| compound | symmetry | case | functional | remark | result |
|---|---|---|---|---|---|
| Y4InPdZn2 | R-3m | - | ML-r2SCAN | - | estimated band gap 0.00 eV |
| tin(IV) fluoride | I4/mmm, No. 139 | Pd replacing Sn (Pd_Sn) | ML-HSE06 | further charges may be stable | transition level above valence band (+1/0) 0.81 eV |
| C₃N₄Ti₄Zr₅ | P4₂/mnm, No. 136 | - | ML-r2SCAN | - | mean linear thermal expansion at 300 K 6.1 ppm/K |
| 1L-WSe₂/Zr₀.₈Sc₀.₂O₁.₉ interface | - | - | ML-r2SCAN with hybrid band edges | a learned potential made the glass; this method failed a lab check | electron barrier 1.26 eV |
| amorphous Zr₀.₃₉Si₀.₂₆La₀.₂₃Al₀.₁₂O₁.₈₂ | - | - | ML-r2SCAN with HSE06's shift | a learned potential made the glass; this method failed a lab check | estimated Tauc gap 5.55 eV |
| Al₆O₁₂Sr₄Te | P2₁3, No. 198 | - | ML-r2SCAN | - | mean lattice thermal conductivity with one isotope of each element at 300 K by the Boltzmann equation in r2SCAN 1.35 W/(m K) |
| CuNiSrZn | R3m, No. 160 | - | ML-r2SCAN | - | estimated band gap 0.00 eV |
| amorphous germanium titanium oxynitride (Ge₀.₅₆Ti₀.₄₄O₁.₆₈₇N₀.₂₀₉) | - | - | ML-r2SCAN+rVV10 | a learned potential made the glass | formation energy -2.23 eV/atom |
| BaFe₂Si₂ | I4/mmm, No. 139 | - | ML-r2SCAN | - | mean linear thermal expansion at 300 K 11.9 ppm/K |
| MoO₁₂Sm₆ | R-3, No. 148 | - | ML-HSE06 | 4f levels left out | estimated band gap 3.58 eV |
| AsILi₆S₅ | P1, No. 1 | - | ML-r2SCAN | - | shear modulus 12.5 GPa |
| Ag₂CuH₄Mg₇Rh (0001) | R-3m, No. 166 | - | ML-r2SCAN | - | surface energy 0.72 J/m2 |
| Gd2Pb2O7 | Amm2 | - | ML-r2SCAN | - | electronic permittivity by r2SCAN 5.34 |
| Pt₃Te₄ in contact with BeTe (110) | - | - | ML-r2SCAN | - | interface energy 0.67 J/m² |
| Mo₂PbSe₁₀Sn | Cc, No. 9 | - | ML-r2SCAN+rVV10 | - | shear modulus 14.1 GPa |
| Ca4ZnSb15Pd2 | Imm2 | - | ML-r2SCAN+rVV10 | - | plasma frequency 3.31 eV |